One cadmium and one tellurium atom with their lattice sites swapped in Cd$_2$HgTe$_2$O in F$\bar{4}$3m, No. 216 (charge: 0) was studied in ML-r2SCAN+rVV10, where its antisite pair formation energy (nearby sites) equals 2.3 eV.
TiCoCGa in F$\bar{4}$3m, No. 216 was studied in ML-r²SCAN, where its formation enthalpy equals -0.4 eV per atom.
Within ML-HSE06, Si2SeO5 in P1 is found to have a high-frequency relative permittivity of 2.6.
R32 Ni3Se2(01-12) on F-43m SiC(110) was studied in ML-r2SCAN+rVV10 with HSE06 band edges (remark: this method failed a lab check), where its φ$_{Bn}$ equals 0.6 eV.
Within ML-r²SCAN, Ra3Fe2WO9 in P63mc is found to have a formation enthalpy of -2.5 eV per atom.
The (116) surface plane of HfGa2-type TiAl$_2$ was studied in ML-r²SCAN, where its workfunction equals 4.4 eV.
Within ML-HSE06, the point defect $\mathrm{Al_{Be}}$ in Cd$_3$BeTe$_4$ in P$\bar{4}$3m, No. 215 (remark: further charges may be stable) is found to have a (1+/0) defect level above the top of the valence band of 2.1 eV.
crystalline ZrC on amorphous HfSiO4 was studied in ML-r²SCAN (remark: a learned potential made the glass; this method failed a lab check), where its EWF equals 4.6 eV.